{"compound": "a-Hf₀.₇₆Si₀.₂₄O₀.₈N₀.₈", "method": "ML-r2SCAN+rVV10", "remark": "a learned potential made the glass", "formation energy [eV/atom]": -2.51}